Estimated by a model fitted to DFT

θ-Al2O3 (C2/m), Hf on Al's site next to interstitial Cl
functional: ML-estimated HSE06
binding energy (positive if they attract) (between neutral defects): 3.02 eV

HfO2 (Pca21), Zr on Hf's site next to interstitial F
functional: ML-estimated HSE06
binding energy (positive if they attract) (between neutral defects): 0 eV